Estimates for ideal, clean interfaces

Calculations on Fd-3m YNi2(111) on R-3m MgAl2Se4(0001) with estimated r2SCAN+rVV10 (remark: this method failed a lab check: work of separation) yield a work of separation of 1.16 J/m².

Calculations on Pt(001) on a KTaO3(110) substrate with estimated r2SCAN+rVV10 (remark: this method failed a lab check: a work of adhesion's change between two substrates) yield a work of separation of 1.07 J/m².

With estimated r2SCAN+rVV10, we obtain for cubic TbHg(111) deposited on cubic LaZn(110) a work of separation of 2.02 J/m².

Calculations on hexagonal Zn(0001) deposited on trigonal Se(10-10) with estimated r2SCAN+rVV10 (remark: this method failed a lab check: work of separation) yield a work of separation of 0.55 J/m².

With estimated r2SCAN+rVV10, we obtain for R-3m Y2C(10-14) on Fm-3m Co2MnGa(100) a work of separation of 3.12 J/m².

With estimated r2SCAN+rVV10, we obtain for orthorhombic IrSi(101) deposited on cubic MgAu(110) a work of separation of 2.41 J/m².

Calculations on orthorhombic Gd3NbO7(100) deposited on orthorhombic CaCl2(010) with estimated r2SCAN+rVV10 yield a work of separation of 1.15 J/m².

Calculations on cubic ZrRh3(111) deposited on rhombohedral AgScO2(0001) with estimated r2SCAN+rVV10 (remark: this method failed a lab check: work of separation) yield a work of separation of 2 J/m².

With estimated r2SCAN+rVV10, we obtain for tetragonal Ta5Si3(101) deposited on tetragonal CdZnTe2(100) [zincblende (110)] (remark: this method failed a lab check: work of separation) a work of separation of 1.68 J/m².

Calculations on Fm-3m YSe(100) on Pm-3m BaSnO3(110) with estimated r2SCAN+rVV10 (remark: this method failed a lab check: work of separation) yield a work of separation of 2.56 J/m².

With estimated r2SCAN+rVV10, we obtain for rhombohedral Sb(0001) deposited on cubic YB6(111) a work of separation of 0.57 J/m².

Calculations on Co(0001) on a Ga-terminated Ti2GaC(0001) substrate with estimated r2SCAN+rVV10 (remark: this method has passed no lab check, and failed one on pairs that react) yield a work of separation of 3.87 J/m².

Calculations on orthorhombic V3B4(001) deposited on cubic CdTe(100) with estimated r2SCAN+rVV10 (remark: this method failed a lab check: work of separation) yield a work of separation of 1.95 J/m².

With estimated r2SCAN+rVV10, we obtain for cubic Ir2P(110) deposited on cubic HfW2(110) a work of separation of 5.7 J/m².

Calculations on Ta(110) on a Ti-terminated Ti3SiC2(0001) substrate with estimated r2SCAN+rVV10 (remark: this method has passed no lab check, and failed one on pairs that react) yield a work of separation of 4.7 J/m².

Calculations on cubic YZn(110) deposited on cubic AlAs(110) with estimated r2SCAN+rVV10 (remark: this method failed a lab check: work of separation) yield a work of separation of 1.81 J/m².

With estimated r2SCAN+rVV10, we obtain for tetragonal SnO2(101) deposited on trigonal CaMg2Sb2(10-11) a work of separation of 1.41 J/m².

Calculations on TiAl(101) on a K-terminated KMgF3(001) substrate with estimated r2SCAN+rVV10 (remark: this method failed a lab check: a work of adhesion's change between two substrates) yield a work of separation of 0.36 J/m².

With estimated r2SCAN+rVV10, we obtain for hexagonal Dy(0001) deposited on cubic Nb3Ge(111) a work of separation of 3.16 J/m².

Calculations on trigonal La2O3(01-11) deposited on tetragonal BaTe3(100) with estimated r2SCAN+rVV10 yield a work of separation of 0.42 J/m².

With estimated r2SCAN+rVV10, we obtain for P63/mmc Ti2AlC(0001) on R-3 CaSnO3(0001) (remark: this method failed a lab check: work of separation) a work of separation of 4.15 J/m².

Calculations on cubic ScPdSb(100) deposited on cubic AgBr(100) with estimated r2SCAN+rVV10 yield a work of separation of 0.99 J/m².

With estimated r2SCAN+rVV10, we obtain for cubic YPt2(111) deposited on cubic RuAl(111) a work of separation of 3.96 J/m².

Calculations on I4/mcm Hf2Si(001) on Pm-3m ThRh3(100) with estimated r2SCAN+rVV10 yield a work of separation of 6.54 J/m².

Calculations on cubic V3Ge(111) deposited on rhombohedral NaTmS2(0001) with estimated r2SCAN+rVV10 (remark: this method failed a lab check: work of separation) yield a work of separation of 1.38 J/m².

Calculations on cubic MnO(100) deposited on cubic LiBr(100) with estimated r2SCAN+rVV10 yield a work of separation of 0.45 J/m².

Calculations on Fd-3m YIr2(110) on I-4 Ti3Ge(110) with estimated r2SCAN+rVV10 yield a work of separation of 4.3 J/m².

Calculations on tetragonal YB4(001) deposited on cubic LuRh2(100) with estimated r2SCAN+rVV10 yield a work of separation of 4.57 J/m².

Calculations on cubic Ti3AlN(110) deposited on hexagonal SrAgP(10-10) with estimated r2SCAN+rVV10 (remark: this method failed a lab check: work of separation) yield a work of separation of 2.23 J/m².

With estimated r2SCAN+rVV10, we obtain for tetragonal ThCl4(001) deposited on tetragonal BaHCl(001) a work of separation of 0.3 J/m².

With estimated r2SCAN+rVV10, we obtain for Pm-3m HfRu(100) on F-43m SiC(110) (remark: this method failed a lab check: work of separation) a work of separation of 4.31 J/m².

With estimated r2SCAN+rVV10, we obtain for orthorhombic FeAl6(001) deposited on rhombohedral SbI3(0001) (remark: this method failed a lab check: work of separation) a work of separation of 0.65 J/m².